Estimated by a model fitted to DFT

Task: estimate the surrogate r2SCAN+rVV10 result for hexagonal Ho (0001) on top of rhombohedral KYS$_2$ (10$\bar{1}$4) (remark: this method failed a lab check: work of separation).
Answer: interfacial work of separation 1 J m⁻²

Task: estimate the surrogate r2SCAN+rVV10 result for cubic BaSnO$_3$ (100) on top of rhombohedral KYS$_2$ (10$\bar{1}$4).
Answer: interfacial work of separation 2.1 J m⁻²

Task: estimate the surrogate r2SCAN+rVV10 result for tetragonal TaAs (103) on top of MAX-phase Zr$_2$InN (10$\bar{1}$0).
Answer: interfacial work of separation 1.8 J m⁻²

Q: What does surrogate r2SCAN+rVV10 give for cubic LaSe (100) on top of tetragonal Ba$_2$ZnN$_2$ (001) (remark: this method failed a lab check: work of separation)?
A: The interfacial work of separation is 1.8 J m⁻².